Machine-learning estimates, not calculations

Within ML-estimated r²SCAN+rVV10, Co₂Si(100) on TbHg(110) is found to have a work of separation of 3.47 J/m2. the fluorite-structured CaF₂(110)/Bi(0001) interface was studied in ML-estimated r²SCAN+rVV10 (remark: this method failed a lab check: a work of adhesion's change between two substrates), where its work of separation equals 0.24 J/m2. Hf(0001) on CoSi2(110) (fluorite structure) was studied in ML-estimated r²SCAN+rVV10 (remark: this method has passed no lab check, and failed one on pairs that react), where its work of separation equals 4.47 J/m2. Within ML-estimated r²SCAN+rVV10, Ta(100) on Ba₂ZnN₂(101) (remark: this method failed a lab check: work of separation) is found to have a work of separation of 1.56 J/m2. Ga(001) on Ti₃B₄(001) was studied in ML-estimated r²SCAN+rVV10, where its work of separation equals 2.92 J/m2. Pm-3n Nb3Ge(111) on P-3m1 BaMg2P2(0001) was studied in ML-estimated r²SCAN+rVV10 (remark: this method failed a lab check: work of separation), where its work of separation equals 2.38 J/m2. VIr₃(100) on Ir₃Si(110) was studied in ML-estimated r²SCAN+rVV10, where its work of separation equals 7.68 J/m2. Ho(0001) on RbErS₂(10-14) was studied in ML-estimated r²SCAN+rVV10 (remark: this method failed a lab check: work of separation), where its work of separation equals 1.26 J/m2.